the PtTe/ML SnS2 contact was studied in ML-r²SCAN+rVV10 with HSE06 band edges (remark: this method failed a lab check), where its n-type barrier height equals 0.26 eV.

Within ML-r²SCAN+rVV10 with HSE06 band edges, the Pt (111)/ML h-BN contact (remark: this method failed a lab check) is found to have an n-type barrier height of 3.94 eV.

Within ML-r²SCAN+rVV10 with HSE06 band edges, monolayer GeS on In(101) (remark: this method failed a lab check) is found to have an n-type barrier height of 0.81 eV.

Within ML-r²SCAN+rVV10 with HSE06 band edges, the PdBi2/ML WSSe (S side down) contact (remark: this method failed a lab check) is found to have an n-type barrier height of 0.26 eV.

the graphite/ML GaSe contact was studied in ML-r²SCAN+rVV10 with HSE06 band edges (remark: this method failed a lab check), where its n-type barrier height equals 1.20 eV.

Within ML-r²SCAN+rVV10 with HSE06 band edges, the TiSe2/ML GeS contact (remark: this method failed a lab check) is found to have an n-type barrier height of 2.06 eV.

the CuZn (110)/ML BiOI contact was studied in ML-r²SCAN+rVV10 with HSE06 band edges (remark: this method failed a lab check), where its n-type barrier height equals -0.32 eV.

Within ML-r²SCAN+rVV10 with HSE06 band edges, the Ta (110)/ML GaTe contact (remark: this method failed a lab check) is found to have an n-type barrier height of 0.71 eV.

Within ML-r²SCAN+rVV10 with HSE06 band edges, the Re (10-10)/ML MoTe2 contact (remark: this method failed a lab check) is found to have an n-type barrier height of 0.69 eV.

Within ML-r²SCAN+rVV10 with HSE06 band edges, the Pd (110)/ML SnS contact (remark: this method failed a lab check) is found to have an n-type barrier height of 0.95 eV.

Within ML-r²SCAN+rVV10 with HSE06 band edges, the NbN (100)/ML MoSi2N4 contact (remark: this method failed a lab check) is found to have an n-type barrier height of -0.15 eV.

the ZrTe2/ML MoSe2 contact was studied in ML-r²SCAN+rVV10 with HSE06 band edges (remark: this method failed a lab check), where its n-type barrier height equals 1.16 eV.

Within ML-r²SCAN+rVV10 with HSE06 band edges, the AuIn2 (111)/ML phosphorene contact (remark: this method failed a lab check) is found to have an n-type barrier height of 0.37 eV.

monolayer Bi2Se3 on Mg(0001) was studied in ML-r²SCAN+rVV10 with HSE06 band edges (remark: this method failed a lab check), where its n-type barrier height equals -0.87 eV.

Within ML-r²SCAN+rVV10 with HSE06 band edges, the PdBi2/ML PtSe2 contact (remark: this method failed a lab check) is found to have an n-type barrier height of 0.56 eV.

the AuAl2 (111)/ML SnO contact was studied in ML-r²SCAN+rVV10 with HSE06 band edges (remark: this method failed a lab check), where its n-type barrier height equals 1.62 eV.

monolayer HfS2 on Y(0001) was studied in ML-r²SCAN+rVV10 with HSE06 band edges (remark: this method failed a lab check), where its n-type barrier height equals 0.32 eV.

monolayer WS2 on NbC(100) was studied in ML-r²SCAN+rVV10 with HSE06 band edges (remark: this method failed a lab check), where its n-type barrier height equals 0.23 eV.

Within ML-r²SCAN+rVV10 with HSE06 band edges, the VTe2/ML α-In2Se3 (octahedral In down) contact (remark: this method failed a lab check) is found to have an n-type barrier height of -0.16 eV.

monolayer PtTe2 on Sb(0001) was studied in ML-r²SCAN+rVV10 with HSE06 band edges (remark: this method failed a lab check), where its n-type barrier height equals 0.41 eV.

the Ni (100)/ML MoSe2 contact was studied in ML-r²SCAN+rVV10 with HSE06 band edges (remark: this method failed a lab check), where its n-type barrier height equals 0.83 eV.

Within ML-r²SCAN+rVV10 with HSE06 band edges, the Re (0001)/ML α-In2Se3 (octahedral In down) contact (remark: this method failed a lab check) is found to have an n-type barrier height of -0.20 eV.

the W (110)/ML MoSe2 contact was studied in ML-r²SCAN+rVV10 with HSE06 band edges (remark: this method failed a lab check), where its n-type barrier height equals 0.80 eV.

the AuIn2 (111)/ML ZrSe2 contact was studied in ML-r²SCAN+rVV10 with HSE06 band edges (remark: this method failed a lab check), where its n-type barrier height equals 0.24 eV.

the Pt (110)/ML WSe2 contact was studied in ML-r²SCAN+rVV10 with HSE06 band edges (remark: this method failed a lab check), where its n-type barrier height equals 1.02 eV.

Within ML-r²SCAN+rVV10 with HSE06 band edges, the VTe2/ML BiOI contact (remark: this method failed a lab check) is found to have an n-type barrier height of 0.05 eV.

the Co (0001)/ML MoSi2N4 contact was studied in ML-r²SCAN+rVV10 with HSE06 band edges (remark: this method failed a lab check), where its n-type barrier height equals 0.40 eV.

the TaS2/ML TiS3 contact was studied in ML-r²SCAN+rVV10 with HSE06 band edges (remark: this method failed a lab check), where its n-type barrier height equals 0.95 eV.

Within ML-r²SCAN+rVV10 with HSE06 band edges, the NiTe2/ML GaTe contact (remark: this method failed a lab check) is found to have an n-type barrier height of 0.92 eV.

Within ML-r²SCAN+rVV10 with HSE06 band edges, monolayer GeS on PtTe (remark: this method failed a lab check) is found to have an n-type barrier height of 1.56 eV.

Within ML-r²SCAN+rVV10 with HSE06 band edges, the Pd (111)/ML BiOI contact (remark: this method failed a lab check) is found to have an n-type barrier height of -0.24 eV.

the TiN (110)/ML ZrNCl contact was studied in ML-r²SCAN+rVV10 with HSE06 band edges (remark: this method failed a lab check), where its n-type barrier height equals -0.17 eV.